Surrogate-model predictions

Within surrogate r2SCAN+rVV10, the TiSi2-type RuAl2(001)/cubic Rb2O(111) interface is found to have an interfacial work of separation of 0.6 J/m^2.
the hexagonal LaZn5(11-21)/α-Pt2Si(112) interface was studied in surrogate r2SCAN+rVV10, where its interfacial work of separation equals 2.8 J/m^2.
Within surrogate r2SCAN+rVV10, Fm-3m TiC(100) on Fm-3m LaH2(110) is found to have an interfacial work of separation of 1.4 J/m^2.
Within surrogate r2SCAN+rVV10, R-3m NaYS2(0001) on Cmcm La3TaO7(110) is found to have an interfacial work of separation of 1.8 J/m^2.
Within surrogate r2SCAN+rVV10, the pyrite-type PdAs2(111)/hexagonal Li3P(10-10) interface (remark: this method failed a lab check: work of separation) is found to have an interfacial work of separation of 1.4 J/m^2.
Within surrogate r2SCAN+rVV10, the cubic LuRh2(111)/MAX-phase Ti2AlN(0001) interface is found to have an interfacial work of separation of 5.6 J/m^2.
Within surrogate r2SCAN+rVV10, the fcc Rh(111)/monoclinic VS4(11-1) interface (remark: this method failed a lab check: work of separation) is found to have an interfacial work of separation of 2 J/m^2.
Within surrogate r2SCAN+rVV10, the orthorhombic PbZrO3(001)/orthorhombic BaTiO3(010) interface is found to have an interfacial work of separation of 1.3 J/m^2.
the cubic ScAl3(100)/fcc Co(100) interface was studied in surrogate r2SCAN+rVV10, where its interfacial work of separation equals 4.4 J/m^2.
Within surrogate r2SCAN+rVV10, the trigonal Ni2In3(0001)/orthorhombic CsPbBr3(010) interface (remark: this method failed a lab check: work of separation) is found to have an interfacial work of separation of 0.6 J/m^2.
Within surrogate r2SCAN+rVV10, the cubic FeRh(100)/C49 ZrSi2(010) interface is found to have an interfacial work of separation of 4.3 J/m^2.
Within surrogate r2SCAN+rVV10, the cubic Nb3Ge(100)/rhombohedral CsGeI3(11-20) interface (remark: this method failed a lab check: work of separation) is found to have an interfacial work of separation of 1.7 J/m^2.
the trigonal Ta2C(01-11)/orthorhombic BaGeO3(001) interface was studied in surrogate r2SCAN+rVV10 (remark: this method failed a lab check: work of separation), where its interfacial work of separation equals 1.3 J/m^2.
Within surrogate r2SCAN+rVV10, the L21 Co2MnAl(111)/tetragonal BaNb4O6(001) interface is found to have an interfacial work of separation of 2.4 J/m^2.
Within surrogate r2SCAN+rVV10, P42/mmc PtS(101) on Pc Ag2ZnSiO4(010) is found to have an interfacial work of separation of 1.2 J/m^2.
Within surrogate r2SCAN+rVV10, the hexagonal Sc5Ge3(0001)/hexagonal NiSb(10-10) interface is found to have an interfacial work of separation of 2.3 J/m^2.
Within surrogate r2SCAN+rVV10, the cubic LuMg(110)/half-Heusler YPtSb(110) interface (remark: this method failed a lab check: work of separation) is found to have an interfacial work of separation of 2.4 J/m^2.
the fcc Pb(100)/monoclinic Bi2O3(10-1) interface was studied in surrogate r2SCAN+rVV10 (remark: this method failed a lab check: work of separation), where its interfacial work of separation equals 0.4 J/m^2.
the tetragonal Ti5Si4(001)/B2 HoRh(110) interface was studied in surrogate r2SCAN+rVV10, where its interfacial work of separation equals 3 J/m^2.
Within surrogate r2SCAN+rVV10, the fcc Al(110)/orthorhombic BeSiN2(010) interface (remark: this method failed a lab check: work of separation) is found to have an interfacial work of separation of 1.9 J/m^2.
Within surrogate r2SCAN+rVV10, the monoclinic Nb2Se3(10-1)/fcc Pt(110) interface is found to have an interfacial work of separation of 1.9 J/m^2.
Within surrogate r2SCAN+rVV10, Tl(0001) on Ta2O5(111) (B-type pentoxide structure) (remark: this method failed a lab check: a work of adhesion's change between two substrates) is found to have an interfacial work of separation of 0.5 J/m^2.
Within surrogate r2SCAN+rVV10, the trigonal HfTe2(0001)/cubic Pd3Sn(100) interface is found to have an interfacial work of separation of 1.5 J/m^2.
Within surrogate r2SCAN+rVV10, Pm-3m LuMg(100) on F-43m GaAs(100) (remark: this method failed a lab check: work of separation) is found to have an interfacial work of separation of 3.4 J/m^2.
Within surrogate r2SCAN+rVV10, the delafossite PtCoO2(01-12)/CsCl-type TbZn(110) interface is found to have an interfacial work of separation of 3.4 J/m^2.
Within surrogate r2SCAN+rVV10, the cubic Co2MnSi(110)/cubic V3Sb(110) interface is found to have an interfacial work of separation of 4.9 J/m^2.
the trigonal CaMg2N2(0001)/cubic LiCl(100) interface was studied in surrogate r2SCAN+rVV10, where its interfacial work of separation equals 0.4 J/m^2.
the bcc W(111)/bcc Nb(110) interface was studied in surrogate r2SCAN+rVV10, where its interfacial work of separation equals 4.9 J/m^2.
Within surrogate r2SCAN+rVV10, the hexagonal NiSb(10-11)/tetragonal SrHBr(001) interface (remark: this method failed a lab check: work of separation) is found to have an interfacial work of separation of 0.4 J/m^2.
Within surrogate r2SCAN+rVV10, the C15 ScNi2(110)/cubic LiBr(100) interface (remark: this method failed a lab check: work of separation) is found to have an interfacial work of separation of 0.8 J/m^2.
Im-3m Nb(100) on P-6m2 MoP(10-10) was studied in surrogate r2SCAN+rVV10, where its interfacial work of separation equals 4.9 J/m^2.
the cubic ZnS(110)/cubic RuSi(110) interface was studied in surrogate r2SCAN+rVV10, where its interfacial work of separation equals 1.2 J/m^2.